Formula, Theory, Remark, Work of separation W_sep without relaxation [J m-2]
"crystalline Hf3NbC4–zirconia interface, with 2 interfacial O atoms per nm²", ML-r2SCAN, a learned potential made the glass, 4.26
largely disordered TcSr–alumina interface, ML-r2SCAN, a learned potential made the glass, 2.90
largely disordered FeMn–zirconia interface, ML-r2SCAN, a learned potential made the glass, 2.92
"Ag3Au–zirconia interface, with 4.5 interfacial O atoms per nm²", ML-r2SCAN, a learned potential made the glass, 2.95
"crystalline Ni3WC4–alumina interface, with 7 interfacial O atoms per nm²", ML-r2SCAN, a learned potential made the glass, 1.78
"crystalline TaNb–alumina interface, with 7 interfacial O atoms per nm²", ML-r2SCAN, a learned potential made the glass, 1.74
Lu3Nb–silica interface, ML-r2SCAN, a learned potential made the glass, 3.46
"largely disordered LuTi–alumina interface, with 2 interfacial O atoms per nm²", ML-r2SCAN, a learned potential made the glass, 4.36
crystalline Os3MoN4–hafnium silicate interface, ML-r2SCAN, a learned potential made the glass, 0.96
"Ti3Nb–hafnium oxide interface, with 4.5 interfacial O atoms per nm²", ML-r2SCAN, a learned potential made the glass, 3.72
MoTa–hafnium oxide interface, ML-r2SCAN, a learned potential made the glass, 3.02
"largely disordered WCr–hafnium oxide interface, with 4.5 interfacial O atoms per nm²", ML-r2SCAN, a learned potential made the glass, 3.00
"largely disordered ReTl–hafnium silicate interface, with 4.5 interfacial O atoms per nm²", ML-r2SCAN, a learned potential made the glass, 1.13
Bi3Ag–zirconia interface, ML-r2SCAN, a learned potential made the glass, 0.20
"crystalline Ti3ScN4–zirconia interface, with 2 interfacial O atoms per nm²", ML-r2SCAN, a learned potential made the glass, 3.73
V3Bi–alumina interface, ML-r2SCAN, a learned potential made the glass, 0.40
Zr3Pd on amorphous ZrO2, ML-r2SCAN, a learned potential made the glass, 3.96
"crystalline Ta3Pt–zirconia interface, with 7 interfacial O atoms per nm²", ML-r2SCAN, a learned potential made the glass, 3.16
crystalline Hf3VN4–hafnium silicate interface, ML-r2SCAN, a learned potential made the glass, 0.90
"Al3Ru–zirconia interface, with 7 interfacial O atoms per nm²", ML-r2SCAN, a learned potential made the glass, 3.35
crystalline ZrScC2 on amorphous HfO2, ML-r2SCAN, a learned potential made the glass, 3.76
crystalline Mo3Mg–zirconia interface, ML-r2SCAN, a learned potential made the glass, 2.74
Ta3Re–hafnium oxide interface, ML-r2SCAN, a learned potential made the glass, 3.41
largely disordered AlTl on amorphous HfSiO4 with 4.5 O/nm² between them, ML-r2SCAN, a learned potential made the glass, 1.81